{"formula": "C28H24Te2O4S2", "sg": "P-1", "xc": "ML-r2SCAN with spin–orbit coupling", "k-linear conduction-band spin-splitting coefficient [eV Å]": 0.0000}